Machine-learning estimates, not calculations

When YZn(110) deposited on Sr2PdO3(001) is calculated with ML-r2SCAN+rVV10 (remark: this method failed a lab check: work of separation), the W_sep is 1.71 J m-2.

We ran ML-r2SCAN+rVV10 on SrTl(111) deposited on PtCoO2(0001) and found that its W_sep is 3.63 J m-2.

We ran ML-r2SCAN+rVV10 on Nb6C5(11-1) deposited on Ta2GaC(0001) and found that its W_sep is 4.3 J m-2.

When RbLaS2(10-14) deposited on InP(110) is calculated with ML-r2SCAN+rVV10, the W_sep is 0.6 J m-2.

When FeAl3Si2(001) deposited on FeAs2(101) is calculated with ML-r2SCAN+rVV10 (remark: this method failed a lab check: work of separation), the W_sep is 2.78 J m-2.

We ran ML-r2SCAN+rVV10 on LaRu2(111) deposited on Cu3Sn(100) and found that its W_sep is 2.34 J m-2.

We ran ML-r2SCAN+rVV10 on Fm-3m Ca(111) on Pm-3m LaZn(110) and found that its W_sep is 1.26 J m-2.

We ran ML-r2SCAN+rVV10 on Pt2Te3(0001) deposited on CrB(010) and found that its W_sep is 2.09 J m-2.

When AgMg(110)/tetragonal zirconia-type HfO2(101) is calculated with ML-r2SCAN+rVV10 (remark: this method failed a lab check: a work of adhesion's change between two substrates), the W_sep is 0.97 J m-2.

When hexagonal YSi2(10-11) deposited on Ni2Si(100) is calculated with ML-r2SCAN+rVV10, the W_sep is 3.01 J m-2.

When TiSi(110) deposited on RbO(001) is calculated with ML-r2SCAN+rVV10 (remark: this method failed a lab check: work of separation), the W_sep is 0.36 J m-2.

When Tl(10-11) deposited on trigonal La2O3(0001) is calculated with ML-r2SCAN+rVV10 (remark: this method failed a lab check: work of separation), the W_sep is 0.46 J m-2.